Ni and Mo on each other's sites in MoNi3 (space group P63/mmc) (charge: 0) was studied in ML-r2SCAN, where its close anti-site pair energy equals 1.55 eV. The Si–Hf exchange defect in Sc2HfSiO4(AsO4)2 (space group Imma) (charge: 0) was studied in ML-r2SCAN, where its close anti-site pair energy equals 3.19 eV. Au and Mg on each other's sites in Mg6Pd2Au (space group P42/mnm) (charge: 0) was studied in ML-r2SCAN, where its close anti-site pair energy equals 0.76 eV. Within ML-r2SCAN, Ir and Si on each other's sites in SrIr6Si4 (space group P-6m2) (charge: 0) is found to have a close anti-site pair energy of 2.78 eV. The Hf–Ti exchange defect in Ba2TiHf2O8 (space group P4bm) (charge: 0) was studied in ML-r2SCAN, where its close anti-site pair energy equals 0.01 eV. The Mg–Sc exchange defect in Sc4MgPt5 (space group P4/mmm) (charge: 0) was studied in ML-r2SCAN, where its close anti-site pair energy equals -0.07 eV. Within ML-r2SCAN, the Al–Ga exchange defect in GaAlAs2 (space group P-4m2) (charge: 0) is found to have a close anti-site pair energy of -0.02 eV. Pd and Ti on each other's sites in PdTiO4 (space group P2/c) (charge: 0) was studied in ML-r2SCAN, where its close anti-site pair energy equals 0.27 eV. The Ag–Hg exchange defect in CaCu4Ag4Sn2Hg2S11 (space group C2) (charge: 0) was studied in ML-r2SCAN, where its close anti-site pair energy equals 0.04 eV. Within ML-r2SCAN, Zr and Mg on each other's sites in Zr4Mg7Ge6 (space group C2/m) (charge: 0) is found to have a close anti-site pair energy of 0.80 eV. The Ge–Ba exchange defect in Ba8SiGeO12 (space group R-3c) (charge: 0) was studied in ML-r2SCAN, where its close anti-site pair energy equals 3.78 eV. The Co–Nb exchange defect in NbCo (space group Pm-3m) (charge: 0) was studied in ML-r2SCAN, where its close anti-site pair energy equals 1.79 eV. Within ML-r2SCAN, the Pd–Si exchange defect in YPd2Si2 (space group I4/mmm) (charge: 0) is found to have a close anti-site pair energy of 1.71 eV. The Si–Mo exchange defect in Mo5Si3 (space group I4/mcm) (charge: 0) was studied in ML-r2SCAN, where its close anti-site pair energy equals 2.79 eV. Within ML-r2SCAN+rVV10, the Bi–Lu exchange defect in LuBi3S6 (space group P2_1/m) (charge: 0) is found to have a close anti-site pair energy of 0.17 eV. Within ML-r2SCAN, the La–Ga exchange defect in GaLa3N4 (space group Pmn2_1) (charge: 0) is found to have a close anti-site pair energy of 1.89 eV. Within ML-r2SCAN, the Ir–Mn exchange defect in MnIr7 (space group Fm-3m) (charge: 0) is found to have a close anti-site pair energy of 0.22 eV. Within ML-r2SCAN, the Al–Si exchange defect in Si3Al (space group Pm-3n) (charge: 0) is found to have a close anti-site pair energy of 0.39 eV. The Mo–La exchange defect in La2Mo4O15 (space group P2_1/c) (charge: 0) was studied in ML-r2SCAN, where its close anti-site pair energy equals 5.33 eV. Within ML-r2SCAN+rVV10, the Ni–Si exchange defect in NiSiO3 (space group Pmma) (charge: 0) is found to have a close anti-site pair energy of 3.02 eV. Within ML-r2SCAN+rVV10, the Ga–O exchange defect in Ga2O5 (space group I4/m) (charge: 0) is found to have a close anti-site pair energy of 4.82 eV. Within ML-r2SCAN, the Ce–Si exchange defect in CeSi (space group P2_13) (charge: 0) is found to have a close anti-site pair energy of 3.55 eV. Within ML-r2SCAN+rVV10, the Bi–P exchange defect in BiPS3 (space group Pnma) (charge: 0) is found to have a close anti-site pair energy of 0.55 eV. Within ML-r2SCAN, the V–Ti exchange defect in TiV2Si (space group P4_2/mmc) (charge: 0) is found to have a close anti-site pair energy of 0.05 eV.